Properties predicted by machine learning for materials that may not exist.

| Compound | Space group | Functional | Remark | Result |
|---|---|---|---|---|
| melt-quenched amorphous In<sub>20.6</sub>Al<sub>9.1</sub>Sn<sub>5.9</sub>Zn<sub>4</sub>O<sub>60.4</sub> | - | ML-r2SCAN+rVV10 | a learned potential made the glass | elastic modulus 116 GPa |
| Bi13Mg2H2O23 | #163 | ML-r2SCAN+D4 | - | predicted E_gap 0.00 eV |